Values estimated by a neural network for materials that may not exist (not first-principles results):

Within ML-r²SCAN+D3, amorphous Ge20Ga14S66 (remark: a learned potential made the glass) is found to have a predicted electronic gap not counting tail states of 2.2 eV.

Within ML-r2SCAN meta-GGA, AgCsGeF6 (P312) is found to have a high-frequency dielectric constant ε∞ (r2SCAN) of 2.0.

Within ML-r²SCAN+U, UPO4F (Pnma) is found to have a formation energy of -3.2 eV per atom.

Within ML-HSE06 hybrid DFT, ordered NaI0.8Br0.2 (I4/mmm) is found to have a predicted energy band gap of 4.7 eV.

NiMn4O5 (I4/m) was studied in ML-r²SCAN+U and HSE06, where its static dielectric constant κ equals 17.

Within ML-r2SCAN meta-GGA, SnNi6Pd12 (R-3) is found to have a formation energy of -0.1 eV per atom.

a film of CuTe(001) on PbSe(100) was studied in ML-r²SCAN+rVV10 with HSE06 band edges (remark: this method failed a lab check), where its electron injection barrier equals 0.4 eV.

Ge9Sb6Te85 glass was studied in an ML model of a learned potential, where its density equals 5.7 g/cm^3.

the TiN(100)/monolayer InSe junction was studied in ML-r²SCAN+rVV10 with HSE06 band edges (remark: this method failed a lab check), where its electron injection barrier equals -0.1 eV.

Within ML-r²SCAN+rVV10 with HSE06 band edges, Mg2NF(001) on a GaSb(110) substrate is found to have a hole barrier from Mg2NF into GaSb of -1.7 eV.

PdO2 (201) (P21/c) was studied in ML-r2SCAN meta-GGA, where its ionisation energy equals 6.9 eV.

Within ML-r²SCAN+rVV10, without spin-orbit coupling, averaged at 300 K, over all directions, Na7AlH12 (R32) is found to have a direction-averaged hole mass of 3 mₑ.